ML-r2SCAN+rVV10 predicts that the (001) surface of Pb5HfTi4O15 [P4, tetragonal] has a surface energy per unit area of 0.99 J/m2.
ML-r2SCAN+rVV10 predicts that amorphous Hf81Mg10La9 oxide (remark: a learned potential made the glass) has a formation energy per atom of -3.69 eV/atom.
ML-r2SCAN+rVV10 predicts that Mn4GeTe5 [I4] has an electron effective mass m* of 0.61 m_0.
ML-r2SCAN+rVV10 with HSE06 band edges gives monolayer MoS2 on ZrTe2 (remark: this method failed a lab check) a Schottky barrier height for electrons of 0.82 eV.
ML-r2SCAN, quasi-harmonic to first order predicts that PdNiSi2 [P21, monoclinic] has an average linear CTE at 300 K (r2SCAN) of 11.5 ×10⁻⁶ K⁻¹.
ML-r2SCAN with HSE06 band edges gives Pt5Ga3 on ZnS(001) (remark: this method failed a lab check) a Schottky barrier height for electrons of 1.51 eV.
ML-r2SCAN meta-GGA gives Nb0.48Sn0.34W0.18O2.42 glass (remark: a learned potential made the glass) a static dielectric constant of 15.7.
ML-HSE06+SOC predicts that GaAs/In0.5Al0.5As0.3125P0.6875 (substrate: GaAs(001)) (remark: this method failed a lab check) has a valence band offset ΔEv (positive if lower in In0.5Al0.5As0.3125P0.6875) of 0.52 eV.
ML-r2SCAN+rVV10 with HSE06 band edges predicts that Os(0001) on TiO2(001) (brookite structure) has a Schottky barrier height for electrons of 0.83 eV.
ML-r2SCAN+rVV10 with HSE06 band edges gives WSi2N4 monolayer on an IrO2(110) electrode (remark: this method failed a lab check) a Schottky barrier height for electrons of 2.16 eV.
ML-r2SCAN+rVV10 with HSE06 band edges predicts that ZrNCl monolayer on an IrTe2 electrode (remark: this method failed a lab check) has a Schottky barrier height for electrons of 0.45 eV.
ML-r2SCAN+rVV10 predicts that Zr(0001) on top of OsO2(101) (remark: this method failed a lab check) has an interfacial cleavage energy of 5.73 J/m2.
ML-r2SCAN meta-GGA predicts that Zr10Mn2Ag3Sn3 [Pbcm, orthorhombic] (remark: without LO-TO splitting) has a top zone-centre optical mode of 255 cm^-1.
ML-DD-RSH-CAM predicts that the S vacancy in CuKZrS4 [Imma, orthorhombic] (remark: further charges may be stable) has a (1+/0) donor level above the valence band of 0.94 eV.
ML-r2SCAN+rVV10 predicts that LiTl2HgCl5 [Cmc21, orthorhombic] has a compression modulus of 21.1 GPa.
ML-r2SCAN meta-GGA predicts that the (104) surface of Sc6AlSn [P4/mmm, tetragonal] has a surface energy per unit area of 1.25 J/m2.
ML-r2SCAN meta-GGA predicts that Y2Co2SiRh12 [P2/c, monoclinic] has a modulus of rigidity of 81 GPa.
ML-r2SCAN+rVV10 predicts that SnSb2Te4 [Amm2, orthorhombic] has a hole mass of 0.149 m_0.
ML-r2SCAN with HSE06 band edges predicts that TiCu on Si(001), with segregated Pt (remark: this method failed a lab check) has a Schottky barrier height for electrons of 0.45 eV.
ML-r2SCAN meta-GGA predicts that CaSi2 on top of AlAs(110) has an interface energy of -0.15 J/m2.
ML-r2SCAN and HSE06 gives SrSF6 [R-3, rhombohedral] a static dielectric constant of 8.7.
ML-r2SCAN and r2SCAN+rVV10 gives ordered Cd0.5Zn0.5O [Cm, monoclinic] a static dielectric constant of 11.2.
an ML model of the study of a defect (r2SCAN, against HSE06's band edges, with one trapped carrier's self-interaction removed) gives interstitial Ba in Bi2MoO6 [Aea2] (remark: further charges may be stable) a defect formation energy at mid-gap under the most favorable growth conditions of 3.29 eV.
ML-r2SCAN meta-GGA predicts that Se82Sn2Te16 glass (remark: a learned potential made the glass) has a static dielectric constant of 12.8.